Estimates for ideal, clean interfaces

Crystal, Theory, Remark, Work of separation [J/m²]
Ti-terminated 211 MAX-structured Ti2SnC (0001)–Be (0001) interface, ML-predicted r2SCAN+rVV10, "this method has passed no lab check, and failed one on pairs that react", 4.22
orthorhombic TiSi (001) on top of D8m W5Si3 (110), ML-predicted r2SCAN+rVV10, -, 3.77
cubic TiIr3 (111) on top of CdI2-type PdTe2 (0001), ML-predicted r2SCAN+rVV10, -, 2.36
face-centered cubic Au (111) on top of inverse perovskite Ti3InN (100), ML-predicted r2SCAN+rVV10, -, 2.86
L-Mg2NF (001) on top of tetragonal Cu2ZnSnSe4 (100), ML-predicted r2SCAN+rVV10, -, 0.37
pyrochlore Bi2Ru2O7 (111) on top of rhombohedral GeSb2Te4 (0001), ML-predicted r2SCAN+rVV10, this method failed a lab check: work of separation, 0.63
defect chalcopyrite ZnIn2Se4 (100) on top of tetragonal AlGaAs2 (100) [zincblende (110)], ML-predicted r2SCAN+rVV10, -, 0.64
orthorhombic YSi (111) on top of tetragonal SnO2 (100), ML-predicted r2SCAN+rVV10, this method failed a lab check: work of separation, 2.19
tetragonal Hf5Te4 (100) on top of cubic InP (110), ML-predicted r2SCAN+rVV10, this method failed a lab check: work of separation, 0.53
B2 PrHg (110) on top of trigonal PtSe2 (0001), ML-predicted r2SCAN+rVV10, -, 1.52
bcc Cr (100) on top of cubic ThN (100), ML-predicted r2SCAN+rVV10, -, 1.88
monoclinic Cu6Sn5 (100) on top of B1 LaBi (100), ML-predicted r2SCAN+rVV10, -, 1.17